Surrogate-model predictions

zircon-type ZrSiO4, Br diffusing interstitially, charge state -1; surrogate HSE; migration barrier 0.13 eV
GaP [F-43m], Lu migration by the interstitial mechanism, zinc-blende, charge +3; ML-estimated HSE; migration barrier 2.04 eV
AlN [P63mc], Co migration by the interstitial mechanism, wurtzite, charge +3; surrogate r²SCAN; migration barrier 2.84 eV
indium phosphide, Zr diffusing interstitially, charge state +1; ML-HSE; migration barrier 1.74 eV
3C-silicon carbide, Re diffusing interstitially, charge state 0; estimated r²SCAN; migration barrier 1.89 eV
zinc-blende ZnS, W diffusing interstitially, charge state 0; ML-HSE; migration barrier 1.21 eV
CdTe [F-43m], F migration by the interstitial mechanism, zinc-blende, charge -1; ML-r²SCAN; migration barrier 0.92 eV
bixbyite scandium oxide, Fe diffusing interstitially, charge state 0; ML-r²SCAN; migration barrier 0.94 eV